Estimates, from a fitted model

For each compound: ML-estimated thermal conductivity [W/m·K]; ML-estimated maximum zone-centre phonon frequency [cm⁻¹]; ML-estimated shear modulus [GPa]; ML-estimated bulk modulus [GPa]
HfH5C5Cl3 is 2.0, 3225, 6.3, 9.9
Ag5KTe3 is 0.21, 169, 11, 36.1
Cd0.02Zn0.98Te is 8, 186, 23, 49.8
CdNaP is 2.4, 247, 26, 46.3
TbKSiS4 is 1.4, 538, 16, 28.9
GdRu3Br12 is 0.8, 286, 9, 17.6
BaFe2As0.87P1.13 is 3.1, 367, 50, 76
Rb2Si is 0.8, 296, 5.5, 12.4
SbCuSeO is 1.2, 434, 32, 79
Ca1.008Mg0.984Fe0.005Cr0.0001Mn0.003C2O6 is 5.7, 1474, 47, 98
AsMoP8 is 6.4, 514, 63, 84
YbHS is 3.2, 1031, 44, 64
GaMn2LuO7 is 2.7, 738, 90, 193
Ta3NiO6 is 3.7, 730, 90, 220
Y0.99Al0.01VO4 [I41/amd] is 10, 894, 52, 132
NdTeF is 2.4, 278, 38, 75
SnCaTe3O9 is 1.4, 788, 27, 41.8
antimony pentafluoride (SbF5) is 2.6, 745, 14, 14.2
Mg1.6Zn0.4Si0.44Sn0.55Bi0.01 is 3.0, 279, 39, 49.3
CuCr0.77Sn1.23S4 is 1.2, 379, 32, 73
Cd0.93Be0.07Te is 2.3, 314, 15, 43.1
Eu0.85Sr0.15O [Fm-3m] is 2.0, 297, 55, 103
HBa3TaO6 [R-3c, no. 167] is 1.1, 1498, 35, 76
TlSi7 is 13, 501, 50, 88